Rough figures, taken from calculations and perturbed at random

zinc-blende GaAs, complex of a Te atom occupying an As site and Te in place of one As atom
functional: approximate HSE06
binding energy for E_F pinned at the valence band's top: -0.2 eV

zinc-blende InP (F-43m), O occupying one P site directly beside Cd at a site normally held by In
functional: approximate HSE06
complex binding energy with E_F at the valence band's top: 0.84 eV

α-quartz SiO2, O vacancy beside C substituting for Si
functional: approximate HSE06
remark: C_Si–v_O(0) may not be converged; C_Si–v_O(0) has rearranged away from the named sites
association energy for C_Si(0) + v_O(0) → C_Si–v_O(0): 0.94 eV

monoclinic HfO2, Ta_Hf-N_i pair
functional: approximate HSE06
remark: Ta_Hf–N_i can rearrange into a lower defect; N_i(-3) can rearrange into a lower defect; the host may rearrange around N_i(-3); N_i can rearrange into a lower defect
defect-pair binding energy for Ta_Hf(-1) + N_i(-3) → Ta_Hf–N_i(-4): -0.35 eV

Si-I, Au-on-Si substitution and interstitial H side by side
functional: approximate HSE06
binding energy (positive if they attract) (Au_Si(0) + H_i(+1) → Au_Si–H_i(+1)): 0.75 eV

diamond, nearest-neighbour configuration of Ge at a site normally held by C and a single Ge atom replacing C
functional: approximate HSE06
association energy for Ge_C(0) + Ge_C(0) + h⁺ → Ge_C–Ge_C(+1): -2.03 eV

HfSiO4 (I41/amd), nearest-neighbor pair of an Al_Si substitution and substitutional Al on the Si sublattice
functional: approximate HSE06
remark: the host may rearrange around Al_Si–Al_Si(+1)
binding energy of the +1 complex: 0.98 eV

rutile SnO2, Al on Sn's site next to Al on Sn's site
functional: approximate HSE06
binding energy of the +1 complex: -0.04 eV

sinoite (Si2N2O), V_O-V_O complex
functional: approximate HSE06
remark: v_O–v_O(+4) may not be converged
equilibrium binding energy at the valence band's top: -2.33 eV

rhombohedral perovskite LaAlO3, nearest-neighbour configuration of Si occupying one Al site and Hf on the Al sublattice
functional: approximate HSE06
neutral-state association energy: -0.1 eV

c-In2O3, Ge on the In sublattice in the first coordination shell of the Zn-on-In substitution
functional: approximate HSE06
binding energy (positive if they attract) (Ge_In(+1) + Zn_In(-1) → Ge_In–Zn_In(0)): 0.23 eV

alpha-Al2O3 (R-3c), C_Al-Mg_Al pair
functional: approximate HSE06
stabilization energy of the pair in C_Al(-1) + Mg_Al(-1) → C_Al–Mg_Al(-2): 0.03 eV